Approximate values from a learned model for possibly hypothetical materials:

We ran ML-HSE06 + spin-orbit coupling on Ga₀.₅Al₀.₅As/Zn₀.₈₇₅Hg₀.₁₂₅Se grown on CdS₀.₃₇₅Se₀.₆₂₅(001) and found that its predicted bandgap of Hg₀.₁₂₅Zn₀.₈₇₅Se is 1.36 eV. When InAs0.3125P0.6875/Al0.5625Ga0.4375As0.6875Sb0.3125 on InP(001) is calculated with ML-HSE06 + spin-orbit coupling, the predicted bandgap of Al₀.₅₆₂₅Ga₀.₄₃₇₅As₀.₆₈₇₅Sb₀.₃₁₂₅ is 1.44 eV. We ran ML-HSE06 + spin-orbit coupling on Mg₀.₃₇₅Hg₀.₆₂₅Se/cadmium selenide grown on InAs(001) and found that its predicted bandgap of CdSe is 1.36 eV. When Si0.125Ge0.875/GaAs on GaAs(001) is calculated with ML-HSE06 + spin-orbit coupling, the predicted bandgap of GaAs is 1.29 eV. We ran ML-HSE06 + spin-orbit coupling on Cd₀.₆₂₅Zn₀.₃₇₅Se/In₀.₁₂₅Al₀.₀₆₂₅Ga₀.₈₁₂₅Sb grown on In₀.₃₇₅Al₀.₆₂₅As(001) and found that its predicted bandgap of In₀.₁₂₅Al₀.₀₆₂₅Ga₀.₈₁₂₅Sb is 0.563 eV. When Al₀.₄₃₇₅In₀.₅₆₂₅As/MgSe₀.₁₈₇₅S₀.₈₁₂₅ grown on Ge(110) is calculated with ML-HSE06 + spin-orbit coupling, the predicted bandgap of MgS₀.₈₁₂₅Se₀.₁₈₇₅ is 4.17 eV. When Mg₀.₈₁₂₅Cd₀.₁₈₇₅S/In₀.₂₅Al₀.₅Ga₀.₂₅P grown on GaAs(001) is calculated with ML-HSE06 + spin-orbit coupling, the predicted bandgap of In₀.₂₅Al₀.₅Ga₀.₂₅P is 2.08 eV. When GaP₀.₀₆₂₅As₀.₉₃₇₅/In₀.₈₁₂₅Ga₀.₁₈₇₅As₀.₃₇₅P₀.₆₂₅ grown on InP(001) is calculated with ML-HSE06 + spin-orbit coupling, the predicted bandgap of In₀.₈₁₂₅Ga₀.₁₈₇₅As₀.₃₇₅P₀.₆₂₅ is 1.03 eV. We ran ML-HSE06 + spin-orbit coupling on In0.5Ga0.5As0.9375Sb0.0625/Zn0.625Mg0.375Se on InP(001) and found that its predicted bandgap of Zn₀.₆₂₅Mg₀.₃₇₅Se is 2.47 eV. When Si0.125Ge0.78125Sn0.09375/Si0.875Ge0.0625Sn0.0625 on Ge(110) is calculated with ML-HSE06 + spin-orbit coupling, the predicted bandgap of Si₀.₈₇₅Ge₀.₀₆₂₅Sn₀.₀₆₂₅ is 0.83 eV. When Al0.4375Ga0.5625P0.6875Sb0.3125/MgS0.4375Se0.5625 on InP(001) is calculated with ML-HSE06 + spin-orbit coupling, the predicted bandgap of MgS₀.₄₃₇₅Se₀.₅₆₂₅ is 3.71 eV. When In0.125Ga0.875As0.125Sb0.875/GaAs on GaAs(001) is calculated with ML-HSE06 + spin-orbit coupling, the predicted bandgap of GaAs is 1.26 eV.